Machine-learning estimates, not calculations

surrogate r²SCAN+rVV10 predicts that anosovite-type Ta3N5(001) deposited on tetragonal Ga2Te5(101) has an ideal work of separation (W_sep) of 0.6 J m⁻².

surrogate r²SCAN+rVV10 predicts that rock-salt NbN(100) deposited on tetragonal CdZnTe2(112) [zincblende (110)] (remark: this method failed a lab check: work of separation) has an ideal work of separation (W_sep) of 0.79 J m⁻².

surrogate r²SCAN+rVV10 gives cubic Ti2C(100) deposited on cubic FeCo(110) an ideal work of separation (W_sep) of 3.82 J m⁻².

surrogate r²SCAN+rVV10 predicts that Fm-3m Co2FeSi(110) on Im-3m W(111) has an ideal work of separation (W_sep) of 5.22 J m⁻².

surrogate r²SCAN+rVV10 gives orthorhombic ZrGeTe4(010) deposited on tetragonal SnO2(100) an ideal work of separation (W_sep) of 0.24 J m⁻².

surrogate r²SCAN+rVV10 predicts that Pm-3m FeNi3(110) on I4/mcm CuAl2(101) has an ideal work of separation (W_sep) of 3.77 J m⁻².

surrogate r²SCAN+rVV10 predicts that F-43m AlP(110) on Pnma CaZrO3(010) has an ideal work of separation (W_sep) of 1.63 J m⁻².

surrogate r²SCAN+rVV10 predicts that tetragonal Hf5Te4(110) deposited on hexagonal AuSn(0001) has an ideal work of separation (W_sep) of 1.36 J m⁻².

surrogate r²SCAN+rVV10 gives face-centered cubic Al(100) deposited on tetragonal Nb5Se4(110) an ideal work of separation (W_sep) of 1.32 J m⁻².

surrogate r²SCAN+rVV10 predicts that Pbam Ru5Si3(010) on P-3m1 SnSe2(0001) (remark: this method failed a lab check: work of separation) has an ideal work of separation (W_sep) of 2.06 J m⁻².

surrogate r²SCAN+rVV10 gives tetragonal Nb4O5(201) deposited on cubic CoAl(111) an ideal work of separation (W_sep) of 3.09 J m⁻².

surrogate r²SCAN+rVV10 predicts that hexagonal MgB2(10-11) deposited on hexagonal LaGa2(10-12) has an ideal work of separation (W_sep) of 1.79 J m⁻².